{"formula": "CsTi3Bi3", "sg": "Immm, orthorhombic", "xc": "ML-r2SCAN", "atomisation energy per atom [eV per atom]": 3.47}
{"formula": "FeV2", "sg": "Cmcm, orthorhombic", "xc": "ML-r2SCAN", "atomisation energy per atom [eV per atom]": 4.73}
{"formula": "Y3(LaO3)2(OH)3", "sg": "Cc, monoclinic", "xc": "ML-r2SCAN", "atomisation energy per atom [eV per atom]": 6.16}
{"formula": "LaZn10Al2", "sg": "Cm, monoclinic", "xc": "ML-r2SCAN", "atomisation energy per atom [eV per atom]": 2.18}
{"formula": "TiNi2Rh", "sg": "I4/mmm, tetragonal", "xc": "ML-r2SCAN", "atomisation energy per atom [eV per atom]": 5.33}
{"formula": "Na2CuO2", "sg": "P-3m1, trigonal", "xc": "ML-r2SCAN", "atomisation energy per atom [eV per atom]": 3.50}
{"formula": "Li2Zn3O4", "sg": "C2/m, monoclinic", "xc": "ML-r2SCAN", "atomisation energy per atom [eV per atom]": 3.85}
{"formula": "ordered Ba0.5Ca0.5Cu2Sb2", "sg": "Immm, orthorhombic", "xc": "ML-r2SCAN", "atomisation energy per atom [eV per atom]": 3.48}